Machine-learning estimates, not calculations

Formula & Theory & Remark & Work of separation [J/m²] \\
\hline
TiC(100) deposited on BaMoO$_3$(100) & ML-estimated r2SCAN+rVV10 & - & 1.93 \\
Rb$_2$S(111) deposited on Ta$_2$O$_5$(100) & ML-estimated r2SCAN+rVV10 & - & 0.35 \\
Sc(0001) on Zr-ended ZrB2(0001) (aluminium diboride structure) & ML-estimated r2SCAN+rVV10 & this method has passed no lab check, and failed one on pairs that react & 3.41 \\
Pt$_2$B(0001) deposited on AlAsO$_4$(0001) & ML-estimated r2SCAN+rVV10 & this method failed a lab check: work of separation & 1.01 \\
Cr(100) deposited on Ni$_3$P(110) & ML-estimated r2SCAN+rVV10 & - & 3.77 \\
Fm-3m Rh(110) on I41/amd TiO2(101) & ML-estimated r2SCAN+rVV10 & this method failed a lab check: work of separation & 1.43 \\
Ta$_2$N(11$\bar{2}$$\bar{1}$) deposited on NbBO$_4$(110) & ML-estimated r2SCAN+rVV10 & this method failed a lab check: work of separation & 2.42 \\
Zr(10$\bar{1}$0) deposited on Ti$_2$C(100) & ML-estimated r2SCAN+rVV10 & - & 3.19 \\
P-6m2 LiPd(10-10) on P63/mcm Ta5N6(0001) & ML-estimated r2SCAN+rVV10 & - & 2.84 \\
PaIr$_3$(111) deposited on YP(100) & ML-estimated r2SCAN+rVV10 & - & 2.36 \\
NiGe(011) deposited on LaCuOS(001) & ML-estimated r2SCAN+rVV10 & this method failed a lab check: work of separation & 1.55 \\
HfW$_2$(111) deposited on IrGe$_4$(0001) & ML-estimated r2SCAN+rVV10 & - & 4.56 \\
ScNi$_2$(111) deposited on CaSe(100) & ML-estimated r2SCAN+rVV10 & this method failed a lab check: work of separation & 1.23 \\
TiSb$_2$(101) deposited on Ag$_2$F(10$\bar{1}$0) & ML-estimated r2SCAN+rVV10 & - & 1.69 \\
MgO(100) deposited on SiSe$_2$(110) & ML-estimated r2SCAN+rVV10 & - & 0.24 \\
TmIn$_3$(110) deposited on SiC$_2$N$_4$(110) & ML-estimated r2SCAN+rVV10 & this method failed a lab check: work of separation & 1.27 \\
Im-3m Cs(110) on P63mc CdS(10-10) & ML-estimated r2SCAN+rVV10 & this method failed a lab check: work of separation & 0.63 \\
Si$_3$Ge(110) [diamond structure (100)] deposited on Y$_3$TaO$_7$(010) & ML-estimated r2SCAN+rVV10 & - & 1.16 \\
TiAl(001) deposited on Ni$_2$Si(100) & ML-estimated r2SCAN+rVV10 & - & 4.64 \\
TaIr$_3$(111) deposited on Mo$_5$Ge$_3$(101) & ML-estimated r2SCAN+rVV10 & - & 4.7 \\
Nb$_6$C$_5$(110) deposited on HoRh(111) & ML-estimated r2SCAN+rVV10 & - & 3.96 \\
Ag(111) deposited on Zr-terminated SrZrO$_3$(010) & ML-estimated r2SCAN+rVV10 & this method failed a lab check: a work of adhesion's change between two substrates & 0.89 \\
BaSrTi$_2$O$_6$(110) [perovskite (100)] deposited on HfSe$_3$(001) & ML-estimated r2SCAN+rVV10 & - & 0.55 \\
ZrIr$_3$(100) deposited on Ba$_3$V$_2$O$_8$(01$\bar{1}$2) & ML-estimated r2SCAN+rVV10 & this method failed a lab check: work of separation & 1.09 \\
Au(111) deposited on V-terminated V$_2$AlC(0001) & ML-estimated r2SCAN+rVV10 & this method has passed no lab check, and failed one on pairs that react & 4.22 \\
PtSi(101) deposited on Zr$_5$Ge$_3$(10$\bar{1}$0) & ML-estimated r2SCAN+rVV10 & - & 3.76 \\
PaIr$_3$(100) deposited on Sr$_3$SnO(100) & ML-estimated r2SCAN+rVV10 & - & 2.67 \\
ZnPtF$_6$(01$\bar{1}$2) deposited on cubic ZnS(110) & ML-estimated r2SCAN+rVV10 & - & 0.57 \\
SrS$_2$(001) deposited on YCuS$_2$(100) & ML-estimated r2SCAN+rVV10 & - & 1.08 \\
hexagonal CdS(0001)B deposited on RbTbSe$_2$(0001) & ML-estimated r2SCAN+rVV10 & - & 0.56 \\
TiB(101) deposited on HoTe(100) & ML-estimated r2SCAN+rVV10 & - & 2.17 \\
Fm-3m Rh(100) on F-43m AlAs(111)B & ML-estimated r2SCAN+rVV10 & this method failed a lab check: work of separation & 3.76 \\